Surrogate-model predictions

monoclinic ordered Hf0.5Zr0.5O2 (Pc, No. 7), zinc–cadmium defect pair (Zn_Zr–Cd_Zr), ordered alloy phase by ML-HSE06 hybrid DFT => association energy (Fermi level at the conduction band minimum, energy cost of separating the pair) -0.58 eV
beta-silicon carbide, hydrogen–platinum defect pair (H_i–Pt_Si) by ML-estimated HSE06 hybrid DFT => association energy (neutral pair from neutral constituents, energy cost of separating the pair) 2.77 eV
monoclinic HfO2 (P21/c), Mg on Hf's site next to interstitial Ni by ML-HSE06 hybrid DFT => association energy ((Mg_Hf–Ni_i)⁰ from Mg_Hf⁻² + Ni_i⁺², energy cost of separating the pair) 1.94 eV